compound  symmetry  method  workfunction [eV]
(0001)-oriented TiSn surface  #194  ML-r²SCAN  4.29